Learned estimates of DFT results for materials that may not exist (not simulated directly):

Calculations on CaMo3O(NO4)3 [P2] with ML-r²SCAN+U yield a mean electron effective mass of 5.5 m_e. With ML-r²SCAN+rVV10, we obtain for the Ga3AlSb4(111) surface [P-43m] a surface energy of 0.84 J/m2.